To the reader: each result here is what a machine-learned model estimates the named functional would give, not a calculation or measurement. Some random noise has been added.

The table lists the ML-estimated HSE06 association energy (neutral defects, > 0 is attractive) for Bi on Sb's site next to S on Sb's site in zinc-blende GaSb (F-43m) as about 0.0 eV.
Estimated dopant segregation energy (positive if the dopant prefers the semiconductor interior to every interface site) for P at a site normally held by Ge at the boundary between Ge (110) and a film of Ag (remark: an idealized interface) (ML-estimated r2SCAN): about -0.7 eV.
The interface segregation energy for an interstitial Cr atom sitting between the Au film and the Ge (111) surface (remark: an idealized interface), according to ML-estimated r2SCAN, is -1.71 eV.
Question: For one S atom in an interstitial position where amorphous Hf0.7Ga0.3O1.85 meets SiGe3 (001) (remark: an idealized interface; a learned potential made the glass), what is the segregation energy in ML-estimated r2SCAN? Answer: -1.3 eV.
The table lists the ML-estimated r2SCAN+rVV10 work of separation after relaxation for Au (111) on LiTaO3 (10-10) with S at a coverage of 0.85 ML between them (remark: this method failed a lab check: a work of adhesion's change between two substrates) as about 0.3 J m⁻².
For the pair binding energy for neutral pair from neutral constituents (positive means attraction) of In on Al's site next to W on Al's site in zinc-blende AlAs (F-43m), ML-estimated HSE06 yields 0.74 eV.
Going by ML-estimated HSE06, the binding energy (positive if they attract) (between neutral defects) for the (Scᵢ + Hf_Mo) complex in molybdenite (MoS₂) (#194) should be about 2.0 eV.
The ML-estimated r2SCAN functional places the relaxed separation work (lower of the values for leaving the impurity on the film or on the substrate) for the interface between Ag (111) and Ta-terminated TaB2 (0001) containing 5.2 F atoms per square nanometre (remark: not checked against measurements) at about 1.05 J m⁻².
Density functional theory with ML-estimated HSE06 puts the E_bind (neutral defects, isolated defects minus complex) for the (Cd_Ge–Ba_Si) defect complex in zinc-blende Si₀.₅Ge₀.₅ (F4̄3m, an ordered alloy) at 1.9 eV.
In ML-estimated r2SCAN, the segregation energy per atom (most stable interface position minus a position inside the semiconductor) associated with C substituting for Ge where Re meets Ge (100) (remark: an idealized interface) is -1.87 eV.
The ML-estimated r2SCAN number for the interfacial work of separation of the W (110)/RhSi (001) junction incorporating C at 6.9 atoms per nm² (remark: not checked against measurements) is 2.3 J m⁻².
Applied to a complex of one vacancy and four Al on adjoining lattice sites in silicon after capturing interstitial Zn, ML-estimated HSE06 gives the capture energy (drop in energy on adding one neutral interstitial to the neutral cluster) as 2.1 eV.
With exchange and correlation described by ML-estimated HSE06, the binding energy (positive if they attract) (between neutral defects) for Bi on Si's site next to Se on Si's site in zinc-blende SiGe (F-43m, an ordered alloy) is 0.5 eV.
The ML-estimated HSE06 value of the interstitial trapping energy for H at an interstitial site attached to a vacancy decorated with three Sb on adjacent substitutional sites in diamond cubic silicon (remark: all defects neutral) is 2.50 eV.
For a system consisting of Pt at an interstitial site adjacent to Te on the O site in alpha-quartz silica, the ML-estimated HSE06 association energy for neutral pair from neutral constituents (isolated defects minus complex) is 1.2 eV.
The entry for a layer of Sn (100) on a substrate of BaO (001) with 1.3e15 Mn atoms per square centimetre sandwiched between them (remark: not checked against measurements) records the ML-estimated r2SCAN work of separation (relaxed, with the impurity staying on whichever surface gives the lower energy) as about 1.5 J m⁻².
The value we adopt for the ML-estimated HSE06 Eb for neutral defects (energy released on pairing) of Sc_Si-H_i in zinc-blende SiGe (alloy with ordered site occupancy) is 1.9 eV.
As for the Cd–Zr complex (Cd(Si)–Zr(Si)) in zinc-blende Si0.5Ge0.5 (atomically ordered alloy), the E_bind (neutral defects, positive if bound) with ML-estimated HSE06 comes out at 1.11 eV.
